Learned estimates of DFT results for known or invented materials (not simulated directly):

crystal, space group, system, functional, energy to exchange two nearby atoms [eV]
MgGaCrO4, Imma, "Ga and Cr on each other's sites, charge: 0", ML-r2SCAN+rVV10, 0.23